Estimated by a model fitted to DFT

Within ML-predicted HSE06, vacancy-mediated P diffusion in SiO2 in P3221 (α-quartz, on O's site, paired with a vacancy of O, charge -1) is found to have an activation energy for migration of 4.98 eV.
Interstitially diffusing Ge, q = 0 in BAs in F-43m (zinc-blende) was studied in ML-HSE06, where its migration enthalpy equals 1.34 eV.
B on Ir moving with a neighbouring V_Ir in Ir (fcc) was studied in surrogate r2SCAN, where its hopping barrier for long-range diffusion equals 1.54 eV.
Within estimated r2SCAN, migration of interstitial tungsten in ZnTe in F-43m (zinc-blende, charge +1) is found to have an activation energy for migration of 0.64 eV.